Estimates, from a fitted model

# ML-estimated high-frequency permittivity; ML-estimated atomic volume [Å³]; ML-estimated bulk modulus K [gigapascals]; ML-estimated Debye temperature θ_D [K]; ML-estimated linear coefficient of thermal expansion [10⁻⁶/K]
AlPSe4 [P3121] is 5.7 26.5 22 194 13.4
Cl11 Mg5 Rb1 is 2.68 24.1 23 261 25.7
O4 Pr1 Ta1 is 4.56 13.37 160 404 8.6
Fe2Re3S8 is 14.6 17.11 80 314 10.1
Br5 V1 is 5.4 30.9 10 122 33.1
Be3 O2 [Ia-3, No. 206] is 4.21 7.53 170 1109 10.1
Bi2 O7 Si2 is 4.02 13.88 72 362 8.2
PbO0.1S0.9 is 16.1 25.6 50 180 20.9
B2 In2 Ni1 S7 is 6.0 19.47 42 277 11.1
LiMn1.57Ti0.43O4 [Fd-3m, No. 227] is 5.2 10.00 130 554 12.4
Al2Hf0.03Ti0.97O5 is 3.74 10.27 180 769 9.8
Be2 Sb2 Sr1 is 10.5 23.3 54 297 12.2
Ni1 O4 Sr1 Te1 is 3.76 14.96 65 328 14.1
Al12 Ba2 Mg2 O22 is 2.69 12.73 110 563 6.2
RbSmHgSe3 [Cmcm] is 6.0 29.9 30 161 18.5
Ba2 O2 S2 Si1 [Ama2, No. 40] is 3.94 21.3 51 267 14.8
C0.3Si0.7O2 is 2.29 12.90 38 513 14.1
Ge1 In2 O7 Sr2 is 3.47 14.00 120 391 9.7
HoAs5O14 is 3.10 13.32 66 385 8.7
Ge2Bi2Te4Se is 32.5 29.3 41 171 17.5
As1 Cl7 is 3.51 28.2 7.9 152 34.1
Ca0.92Zn0.08O is 3.46 13.61 120 611 13.4
Nd4Rh2O9 is 5.3 13.87 150 375 9.6